# Values estimated by a neural network for real and hypothetical materials (not first-principles results)

crystal & space group & case & method & remark & result \\
\hline
triclinic AgPbF$_{6}$ & P$\bar{1}$ & - & ML-r2SCAN+U and HSE06 & - & static permittivity 6.7 \\
amorphous C60H40 at 2.044 g/cm³ & - & - & ML-r2SCAN+rVV10 & a learned potential made the glass & formation energy 0.20 eV/atom \\
Sn (100) [I4$_{1}$/amd]/BaSiF$_{6}$ (11$\bar{2}$0) [R$\bar{3}$m] & - & - & ML-r2SCAN+rVV10 with HSE06 band edges & this method failed a lab check & electron barrier 4.04 eV \\
orthorhombic CaSn(AsO$_{4}$)$_{2}$ & Pbcn & - & ML-HSE06 & - & estimated band gap 4.48 eV \\
InSbTe3 & R-3m & (0001) surface & ML-r2SCAN+rVV10 & - & work function 5.04 eV \\
hexagonal Mg$_{2}$B$_{3}$ & P6$_{3}$/mmc & - & ML-r²SCAN & without LO-TO splitting & top optical phonon 908 cm-1 \\
monolayer BiOI on VTe2 & - & - & ML-r2SCAN+rVV10 with HSE06 band edges & this method failed a lab check & electron barrier 0.05 eV \\
junction between In$_{0.375}$Al$_{0.625}$As$_{0.75}$P$_{0.25}$ and In$_{0.6875}$Ga$_{0.3125}$As$_{0.3125}$P$_{0.6875}$ (substrate: AlAs$_{0.125}$P$_{0.875}$(110)) & - & - & ML-HSE06 with spin–orbit coupling & this method failed a lab check & hole barrier from the first layer into the second -0.15 eV \\
monoclinic La$_{2}$Rh$_{2}$Al & C2/c & - & ML-r²SCAN & - & estimated band gap 0.00 eV \\
orthorhombic CrOF & Pmmn & for T = 300 K & ML-r2SCAN+U & - & isotopically pure lattice thermal conductivity 47 W/(m K) \\
Nb$_{2}$AlC/AlAs (001) & - & - & ML-r²SCAN & - & interface energy 0.90 J/m² \\
orthorhombic Y$_{2}$AlSe & Cmcm & (110) surface plane & ML-r2SCAN+rVV10 & - & work function 2.96 eV \\
Ga-Ge-Se glass (31 at.% Ge and 22 at.% Se, balance Ga) & - & - & ML-r2SCAN+rVV10 & a learned potential made the glass & Young's modulus 73 GPa \\
rhombohedral Ti$_{15}$NbS$_{32}$ & R$\bar{3}$m & - & ML-r²SCAN & - & bulk modulus 47.7 GPa \\
junction between In$_{0.1875}$Ga$_{0.8125}$As$_{0.6875}$P$_{0.3125}$ and In$_{0.125}$Al$_{0.1875}$Ga$_{0.6875}$As$_{0.75}$Sb$_{0.25}$ (substrate: GaAs(110)) & - & - & ML-HSE06 with spin–orbit coupling & this method failed a lab check & electron barrier from the first layer into the second 0.11 eV \\
TlScTe2 & R-3m & - & ML-r²SCAN & - & static permittivity 26.7 \\
tetragonal SrYMgIn & P4mm & - & ML-r²SCAN & - & bulk modulus 35.4 GPa \\
InP (110) [F$\bar{4}$3m]/MoSe$_{2}$ (0001) [P6$_{3}$/mmc] heterostructure, fit 2 & - & - & ML-r2SCAN+rVV10 with HSE06 band edges & - & valence offset (film less substrate) -0.17 eV \\
Zn2LuTaO6 & C2/m & - & ML-r²SCAN & - & electronic permittivity by r2SCAN 4.24 \\
trigonal YCu$_{3}$Se$_{3}$ & P$\bar{3}$1m & - & ML-r²SCAN & - & static permittivity 15.9 \\
GaHf7TiN11 & Cm & - & ML-GGA-PBEsol & - & shear modulus 92 GPa \\
monoclinic AgCdGaTe$_{3}$ & Cm & V$_{Ag}$, in the growth environment that most promotes this defect & ML-r2SCAN with HSE06 band edges & further charges may be stable & formation energy with Fermi level in mid gap 0.05 eV \\
WS$_{2}$ (0001) [P6$_{3}$/mmc]/Si (111) [Fd$\bar{3}$m] heterostructure & - & - & ML-r2SCAN+rVV10 with HSE06 band edges & - & valence offset (film less substrate) -0.09 eV \\
rhombohedral Mg$_{2}$WSnO$_{6}$ & R3 & - & ML-r²SCAN & - & static permittivity 23.5 \\
Ba2Mg6Sn3 & P-62m & - & ML-r²SCAN & - & estimated band gap 0.00 eV \\
tetragonal BiVO$_{4}$ (BVO) & I4$_{1}$/amd & Pm$_{Bi}$, in the growth environment that most promotes this defect & ML-r2SCAN with HSE06 band edges & further charges may be stable & formation energy with Fermi level in mid gap 0.08 eV \\
Ca9Ni3O14 & Pmmm & - & ML-r²SCAN & - & energy of formation -2.53 eV/atom \\
monoclinic TiFe$_{2}$Te$_{4}$As$_{2}$ & C2 & - & ML-GGA-PBEsol & - & phonon-limited resistivity at 300 K 113 μΩ cm \\
triclinic BaBeP$_{2}$O$_{7}$ & P$\bar{1}$ & - & ML-r²SCAN & without LO-TO splitting & top optical phonon 1230 cm-1 \\
Fe7Al2 & P-3m1 & (01-12) surface & ML-r²SCAN & - & work function 4.45 eV \\
trigonal Cd$_{3}$Cu$_{2}$Sn$_{2}$Bi$_{4}$ & P$\bar{3}$m1 & - & ML-HSE06 & - & estimated band gap 0.00 eV \\
monoclinic Y$_{3}$PtTe & P2$_{1}$/m & (012) surface plane & ML-r2SCAN+rVV10 & - & surface energy 0.98 J/m2 \\